Surrogate-model predictions

| Formula | Method | Remark | Work of separation [J/m2] |
|---|---|---|---|
| Nb₃Au(110) [Pm3̄n] on top of Fe₄N(100) [Pm3̄m] | surrogate r2SCAN+rVV10 | - | 4.73 |
| CoB(110) [Pnma] on top of VTc(100) [Pm3̄m] | surrogate r2SCAN+rVV10 | - | 5.52 |
| Fm-3m ScB12(111) on Fm-3m LaN(100) | surrogate r2SCAN+rVV10 | this method failed a lab check: work of separation | 2.53 |
| Fm-3m Pt(110) on P63/mmc LaSeF(10-10) | surrogate r2SCAN+rVV10 | this method failed a lab check: work of separation | 0.96 |
| Pm-3m Ni3Si(111) on R-3m KErTe2(10-14) | surrogate r2SCAN+rVV10 | this method failed a lab check: work of separation | 1.39 |
| Pt₂Si₃(0001) [P6₃/mmc] on top of CoB(001) [Pnma] | surrogate r2SCAN+rVV10 | - | 3.47 |